Estimates, from a fitted model

Moreover, Ta$_{0.7695}$CoSbV$_{0.0405}$ has an ML-estimated lattice part of the thermal conductivity of 2.40 W/(m K).